To the reader: each result here is what a machine-learned model estimates the named functional would give, not a calculation or measurement. Some random noise has been added.

ML-DFT-HSE06 binding energy (positive if they attract) (between neutral defects) for a sodium substitutional on gallium paired with interstitial fluorine in wurtzite GaN (P6_3mc): 1.1 eV.
The table lists the ML-DFT-HSE06 binding energy (positive if they attract) (between neutral defects) for a boron atom occupying a silicon lattice site next to a gold atom occupying a silicon lattice site in β-silicon nitride (P63/m) as 1.7 eV.
Q: What is the ML-DFT-HSE06 association energy (isolated defects minus complex) for neutral pair from neutral constituents for a bismuth dopant on an oxygen site next to a titanium dopant on a lanthanum site (Bi_O–Ti_La) in A-La2O3? A: 4.14 eV.
The ML-DFT-HSE06 result for the E_bind for neutral pair from neutral constituents (> 0 is attractive) of an interstitial hafnium atom paired with a gallium-on-tin substitution in tetragonal tin monoxide is 1.4 eV.
This section concerns Fe on La's site next to P on O's site in rhombohedral LaAlO3 (R-3c), whose binding energy E_b (neutral defects, isolated defects minus complex) in ML-DFT-HSE06 is 2.61 eV.
